- a-As$_{46}$Se$_{54}$: ML-r2SCAN+rVV10 (remark: a learned potential made the glass) density (d) 4.4 g/cm^3
- RuPd$_3$ in Fm-3m, No. 225, migration of the palladium interstitial, path: the easiest: ML-r2SCAN on a learned potential's paths migration barrier E$_m$ 0.3 eV
- In$_4$RaSe$_7$ in P3$_1$, No. 144: ML-r²SCAN estimated band gap E$_g$ 1.6 eV
- a-SiO$_2$/a-HfO$_2$ interface with NdO_x interlayer (Nd dose 10.9×10¹⁴ cm⁻²): ML-r²SCAN (remark: a learned potential made the glass; this method failed a lab check; the HfO2 is largely crystalline) threshold-voltage change (ΔV$_{TH}$) -0.57 V